A fitted model's guesses for real and hypothetical materials (not simulated directly):

At the ML-r2SCAN meta-GGA level, NaZnNbO$_{4}$ [P2$_{1}$/c] (remark: without LO-TO splitting) shows a highest Γ-point phonon frequency of 859 cm⁻¹.